Properties predicted by machine learning for possibly hypothetical materials (not simulated directly)

| Compound | Symmetry | Theory | Largest clamped film e31f [C/m²] |
|---|---|---|---|
| rhombohedral MnCr2TiO6 | R3, rhombohedral | ML-r²SCAN and HSE06 | 0.93 |